These calculated values have been blurred a little, so none is exact.

Approximate HSE06 with spin–orbit coupling puts the electron injection barrier shift for substitutional Sn on Si site 1 (3 Ti and 3 Si neighbors) in layer 1 of the a-Ti<sub>0.50</sub>Si<sub>0.50</sub>/Si interface (sample 11) at about 0.10 eV.
What does approximate r²SCAN+rVV10 with HSE06 band edges give for the valence band discontinuity ΔE<sub>v</sub> (positive if higher in the bottom layer) of a CH/GaGeTe van der Waals heterostructure (remark: this method failed a lab check: barrier for holes)? about 0.3 eV.
Note that the approximate r2SCAN vacancy formation energy for vacancy-assisted diffusion of substitutional tantalum on molybdenum sites in bcc molybdenum (Im-3m, no. 229) is about 2.86 eV.
The approximate r2SCAN prediction for the segregation energy from bulk In<sub>0.5</sub>Al<sub>0.5</sub>As of the In<sub>0.5</sub>Al<sub>0.5</sub>As/In<sub>0.5</sub>Ga<sub>0.5</sub>As(001) heterojunction with an interfacial F interstitial (impurity sheet density 1.44×10¹⁴ cm⁻²) is 0.0 eV.
